Estimates, from a fitted model

For each compound: ML-estimated bulk modulus K [GPa]; ML-estimated heat of formation [eV/atom]; ML-estimated volume per atom [Å³]; ML-estimated melting point [kelvin]
LuGe2Ru2, 140 -0.64 17.04 1953
TbCS3Cl, 36 -1.17 22.6 1000
Ce3GdCd9P10 (cerium gadolinium cadmium phosphide), 67 -0.71 23.0 1403
Fe2S4Hg, 43 -0.47 20.7 1090
C12Cl10O, 10 -0.15 17.80 522
Nd2B3 (neodymium boride), 110 -0.55 15.27 2030
O3Ti, 80 -2.49 10.99 1233
Li2SeO3, 40 -1.77 11.80 904
NiO3Si, 140 -2.38 10.12 1771
VPRhSe, 150 -0.72 15.17 1472
Er0.6Kr0.4, 41 -0.82 28.7 1146
Mg4HN3, 78 -0.85 12.01 1488
CrH2SO5, 46 -1.58 10.09 946
Co3Si2O6, 140 -2.17 10.57 1686
intermetallic W3Al, 270 -0.09 15.33 2647
TlPb2Br5 (thallium lead bromide), 19 -0.97 31.2 652
C0.06Hf0.94Ta1.97, 160 -0.09 19.39 2413
Zn0.96Cu0.03Pb0.01C0.96Zr0.04O3, 120 -1.71 9.72 1159
CuSi2Li3, 57 -0.26 14.43 1075
In0.539O3Ta3Te, 140 -1.80 15.82 1992
intermetallic Pd0.0055Cu0.5445In0.05Sn0.4, 90 -0.08 17.47 888
DyVN4 (dysprosium vanadium nitride) (space group I41/amd), 170 -0.97 11.42 1890
SnCl4 (tin chloride) (space group P21/c), 7.6 -1.08 31.8 281
RbSrF3 (rubidium strontium fluoride), 43 -3.67 20.1 1373